AlAs0.9375Sb0.0625/GaAs0.375P0.625 on GaP(110) by ML-HSE06 + spin-orbit coupling (remark: this method failed a lab check) -> CBM of GaAs<sub>0.375</sub>P<sub>0.625</sub> relative to AlAs<sub>0.9375</sub>Sb<sub>0.0625</sub> 0.67 eV
Hg<sub>0.25</sub>Zn<sub>0.5625</sub>Cd<sub>0.1875</sub>Se<sub>0.4375</sub>Te<sub>0.5625</sub>/Zn<sub>0.625</sub>Cd<sub>0.375</sub>Se<sub>0.375</sub>Te<sub>0.625</sub>, coherently strained to (110)-oriented InP by ML-HSE06 + spin-orbit coupling (remark: this method failed a lab check) -> CBM of Zn<sub>0.625</sub>Cd<sub>0.375</sub>Se<sub>0.375</sub>Te<sub>0.625</sub> relative to Hg<sub>0.25</sub>Zn<sub>0.5625</sub>Cd<sub>0.1875</sub>Se<sub>0.4375</sub>Te<sub>0.5625</sub> 0.40 eV
CdMgS (Cd content 93.75%)/Hg<sub>0.375</sub>Zn<sub>0.125</sub>Mg<sub>0.5</sub>S, coherently strained to (001)-oriented GaSb by ML-HSE06 + spin-orbit coupling (remark: this method failed a lab check) -> CBM of Hg<sub>0.375</sub>Zn<sub>0.125</sub>Mg<sub>0.5</sub>S relative to Cd<sub>0.9375</sub>Mg<sub>0.0625</sub>S 0.00 eV
AlAsP (P content 12.5%)/AlP, coherently strained to (001)-oriented GaAs by ML-HSE06 + spin-orbit coupling (remark: this method failed a lab check) -> CBM of AlP relative to AlAs<sub>0.875</sub>P<sub>0.125</sub> -0.39 eV
HgCdS (Hg content 37.5%)/InGaP (In content 62.5%), coherently strained to (001)-oriented InP by ML-HSE06 + spin-orbit coupling (remark: this method failed a lab check) -> CBM of In<sub>0.625</sub>Ga<sub>0.375</sub>P relative to Hg<sub>0.375</sub>Cd<sub>0.625</sub>S 0.68 eV
GaAs/In0.375Ga0.625As0.25P0.75 on Si0.90625Sn0.09375(001) by ML-HSE06 + spin-orbit coupling (remark: this method failed a lab check) -> CBM of In<sub>0.375</sub>Ga<sub>0.625</sub>As<sub>0.25</sub>P<sub>0.75</sub> relative to GaAs 0.06 eV
AlAsP (P content 18.75%)/In<sub>0.1875</sub>Al<sub>0.25</sub>Ga<sub>0.5625</sub>As<sub>0.3125</sub>Sb<sub>0.6875</sub>, coherently strained to (001)-oriented GaAs by ML-HSE06 + spin-orbit coupling (remark: this method failed a lab check) -> CBM of In<sub>0.1875</sub>Al<sub>0.25</sub>Ga<sub>0.5625</sub>As<sub>0.3125</sub>Sb<sub>0.6875</sub> relative to AlAs<sub>0.8125</sub>P<sub>0.1875</sub> 0.17 eV
GaAsSb (Sb content 37.5%)/In<sub>0.3125</sub>Al<sub>0.6875</sub>As<sub>0.875</sub>Sb<sub>0.125</sub>, coherently strained to (001)-oriented In<sub>0.875</sub>Al<sub>0.125</sub>As by ML-HSE06 + spin-orbit coupling (remark: this method failed a lab check) -> CBM of In<sub>0.3125</sub>Al<sub>0.6875</sub>As<sub>0.875</sub>Sb<sub>0.125</sub> relative to GaAs<sub>0.625</sub>Sb<sub>0.375</sub> 0.44 eV
GaAsSb (Sb content 56.25%)/InAs<sub>0.625</sub>P<sub>0.1875</sub>Sb<sub>0.1875</sub>, coherently strained to (110)-oriented InP by ML-HSE06 + spin-orbit coupling (remark: this method failed a lab check) -> CBM of InAs<sub>0.625</sub>P<sub>0.1875</sub>Sb<sub>0.1875</sub> relative to GaAs<sub>0.4375</sub>Sb<sub>0.5625</sub> -0.46 eV
AlGaSb (Al content 87.5%)/InAsSb (Sb content 25%), coherently strained to (001)-oriented AlAs<sub>0.125</sub>Sb<sub>0.875</sub> by ML-HSE06 + spin-orbit coupling (remark: this method failed a lab check) -> CBM of InAs<sub>0.75</sub>Sb<sub>0.25</sub> relative to Al<sub>0.875</sub>Ga<sub>0.125</sub>Sb -1.33 eV
AlGaSb (Al content 50%)/InAlAs (In content 50%), coherently strained to (001)-oriented In<sub>0.75</sub>Al<sub>0.25</sub>As by ML-HSE06 + spin-orbit coupling (remark: this method failed a lab check) -> CBM of In<sub>0.5</sub>Al<sub>0.5</sub>As relative to Al<sub>0.5</sub>Ga<sub>0.5</sub>Sb -0.58 eV
In0.5625Al0.4375As/Al0.5625Ga0.4375As0.4375Sb0.5625 on GaAs(001) by ML-HSE06 + spin-orbit coupling (remark: this method failed a lab check) -> CBM of Al<sub>0.5625</sub>Ga<sub>0.4375</sub>As<sub>0.4375</sub>Sb<sub>0.5625</sub> relative to In<sub>0.5625</sub>Al<sub>0.4375</sub>As 0.22 eV
GaAsSb (Sb content 62.5%)/Zn<sub>0.1875</sub>Mg<sub>0.8125</sub>S<sub>0.875</sub>Se<sub>0.125</sub>, coherently strained to (110)-oriented GaAs by ML-HSE06 + spin-orbit coupling (remark: this method failed a lab check) -> CBM of Zn<sub>0.1875</sub>Mg<sub>0.8125</sub>S<sub>0.875</sub>Se<sub>0.125</sub> relative to GaAs<sub>0.375</sub>Sb<sub>0.625</sub> 0.40 eV
AlAsSb (Sb content 75%)/CdSeTe (Te content 18.75%), coherently strained to (001)-oriented InP by ML-HSE06 + spin-orbit coupling (remark: this method failed a lab check) -> CBM of CdSe<sub>0.8125</sub>Te<sub>0.1875</sub> relative to AlAs<sub>0.25</sub>Sb<sub>0.75</sub> -0.99 eV
In<sub>0.25</sub>Ga<sub>0.75</sub>As<sub>0.3125</sub>Sb<sub>0.6875</sub>/InAsP (P content 93.75%), coherently strained to (001)-oriented InP by ML-HSE06 + spin-orbit coupling (remark: this method failed a lab check) -> CBM of InAs<sub>0.0625</sub>P<sub>0.9375</sub> relative to In<sub>0.25</sub>Ga<sub>0.75</sub>As<sub>0.3125</sub>Sb<sub>0.6875</sub> -0.19 eV
InAs/AlGaSb (Al content 37.5%), coherently strained to (110)-oriented ZnTe by ML-HSE06 + spin-orbit coupling (remark: this method failed a lab check) -> CBM of Al<sub>0.375</sub>Ga<sub>0.625</sub>Sb relative to InAs 1.23 eV
AlAsSb (Sb content 75%)/InAlAs (In content 87.5%), coherently strained to (110)-oriented GaSb by ML-HSE06 + spin-orbit coupling (remark: this method failed a lab check) -> CBM of In<sub>0.875</sub>Al<sub>0.125</sub>As relative to AlAs<sub>0.25</sub>Sb<sub>0.75</sub> -1.23 eV
AlAsSb (Sb content 25%)/In<sub>0.3125</sub>Al<sub>0.6875</sub>As<sub>0.6875</sub>P<sub>0.3125</sub>, coherently strained to (001)-oriented GaAs by ML-HSE06 + spin-orbit coupling (remark: this method failed a lab check) -> CBM of In<sub>0.3125</sub>Al<sub>0.6875</sub>As<sub>0.6875</sub>P<sub>0.3125</sub> relative to AlAs<sub>0.75</sub>Sb<sub>0.25</sub> 0.11 eV
CdSSe (Se content 62.5%)/In<sub>0.125</sub>Ga<sub>0.875</sub>As<sub>0.125</sub>Sb<sub>0.875</sub>, coherently strained to (001)-oriented GaSb by ML-HSE06 + spin-orbit coupling (remark: this method failed a lab check) -> CBM of In<sub>0.125</sub>Ga<sub>0.875</sub>As<sub>0.125</sub>Sb<sub>0.875</sub> relative to CdS<sub>0.375</sub>Se<sub>0.625</sub> 0.39 eV
Zn<sub>0.9375</sub>Cd<sub>0.0625</sub>S<sub>0.375</sub>Se<sub>0.625</sub>/Cd<sub>0.1875</sub>Mg<sub>0.8125</sub>S<sub>0.9375</sub>Te<sub>0.0625</sub>, coherently strained to (110)-oriented GaAs by ML-HSE06 + spin-orbit coupling (remark: this method failed a lab check) -> CBM of Cd<sub>0.1875</sub>Mg<sub>0.8125</sub>S<sub>0.9375</sub>Te<sub>0.0625</sub> relative to Zn<sub>0.9375</sub>Cd<sub>0.0625</sub>S<sub>0.375</sub>Se<sub>0.625</sub> 0.33 eV
MgZnO (Mg content 18.75%)/In<sub>0.1875</sub>Al<sub>0.625</sub>Ga<sub>0.1875</sub>N, coherently strained to (0001)-oriented In<sub>0.0625</sub>Ga<sub>0.9375</sub>N by ML-HSE06 + spin-orbit coupling (remark: this method failed a lab check) -> CBM of In<sub>0.1875</sub>Al<sub>0.625</sub>Ga<sub>0.1875</sub>N relative to Mg<sub>0.1875</sub>Zn<sub>0.8125</sub>O 0.27 eV
AlGaSb (Al content 37.5%)/Zn<sub>0.125</sub>Mg<sub>0.875</sub>S<sub>0.375</sub>Te<sub>0.625</sub>, coherently strained to (110)-oriented InAs by ML-HSE06 + spin-orbit coupling (remark: this method failed a lab check) -> CBM of Zn<sub>0.125</sub>Mg<sub>0.875</sub>S<sub>0.375</sub>Te<sub>0.625</sub> relative to Al<sub>0.375</sub>Ga<sub>0.625</sub>Sb 0.02 eV
Cd0.25Mg0.75S/GaAs0.8125P0.1875 on GaAs(110) by ML-HSE06 + spin-orbit coupling (remark: this method failed a lab check) -> CBM of GaAs<sub>0.8125</sub>P<sub>0.1875</sub> relative to Cd<sub>0.25</sub>Mg<sub>0.75</sub>S -0.11 eV
InSb/GaAs0.5625P0.4375 on InP(001) by ML-HSE06 + spin-orbit coupling (remark: this method failed a lab check) -> CBM of GaAs<sub>0.5625</sub>P<sub>0.4375</sub> relative to InSb 0.04 eV
AlGaSb (Al content 31.25%)/InGaSb (In content 31.25%), coherently strained to (001)-oriented GaSb by ML-HSE06 + spin-orbit coupling (remark: this method failed a lab check) -> CBM of In<sub>0.3125</sub>Ga<sub>0.6875</sub>Sb relative to Al<sub>0.3125</sub>Ga<sub>0.6875</sub>Sb -0.38 eV
MgS/AlGaAs (Al content 18.75%), coherently strained to (001)-oriented GaP by ML-HSE06 + spin-orbit coupling (remark: this method failed a lab check) -> CBM of Al<sub>0.1875</sub>Ga<sub>0.8125</sub>As relative to MgS -0.14 eV
In<sub>0.125</sub>Ga<sub>0.875</sub>As<sub>0.125</sub>P<sub>0.875</sub>/GaPSb (Sb content 93.75%), coherently strained to (110)-oriented In<sub>0.25</sub>Al<sub>0.0625</sub>Ga<sub>0.6875</sub>As by ML-HSE06 + spin-orbit coupling (remark: this method failed a lab check) -> CBM of GaP<sub>0.0625</sub>Sb<sub>0.9375</sub> relative to In<sub>0.125</sub>Ga<sub>0.875</sub>As<sub>0.125</sub>P<sub>0.875</sub> 0.10 eV
In0.5Ga0.5As/MgS0.4375Te0.5625 on GaSb(001) by ML-HSE06 + spin-orbit coupling (remark: this method failed a lab check) -> CBM of MgS<sub>0.4375</sub>Te<sub>0.5625</sub> relative to In<sub>0.5</sub>Ga<sub>0.5</sub>As 1.52 eV
Al0.5625Ga0.4375As/ZnSe0.75Te0.25 on AlAs0.9375P0.0625(001) by ML-HSE06 + spin-orbit coupling (remark: this method failed a lab check) -> CBM of ZnSe<sub>0.75</sub>Te<sub>0.25</sub> relative to Al<sub>0.5625</sub>Ga<sub>0.4375</sub>As -0.26 eV
InAlAs (In content 56.25%)/In<sub>0.5625</sub>Al<sub>0.25</sub>Ga<sub>0.1875</sub>As<sub>0.8125</sub>P<sub>0.1875</sub>, coherently strained to (001)-oriented GaSb by ML-HSE06 + spin-orbit coupling (remark: this method failed a lab check) -> CBM of In<sub>0.5625</sub>Al<sub>0.25</sub>Ga<sub>0.1875</sub>As<sub>0.8125</sub>P<sub>0.1875</sub> relative to In<sub>0.5625</sub>Al<sub>0.4375</sub>As -0.13 eV
InAs/AlGaAs (Al content 37.5%), coherently strained to (001)-oriented GaP by ML-HSE06 + spin-orbit coupling (remark: this method failed a lab check) -> CBM of Al<sub>0.375</sub>Ga<sub>0.625</sub>As relative to InAs 0.89 eV
Al<sub>0.625</sub>Ga<sub>0.375</sub>As<sub>0.5</sub>Sb<sub>0.5</sub>/In<sub>0.875</sub>Ga<sub>0.125</sub>As<sub>0.5</sub>Sb<sub>0.5</sub>, coherently strained to (110)-oriented InP by ML-HSE06 + spin-orbit coupling (remark: this method failed a lab check) -> CBM of In<sub>0.875</sub>Ga<sub>0.125</sub>As<sub>0.5</sub>Sb<sub>0.5</sub> relative to Al<sub>0.625</sub>Ga<sub>0.375</sub>As<sub>0.5</sub>Sb<sub>0.5</sub> -0.79 eV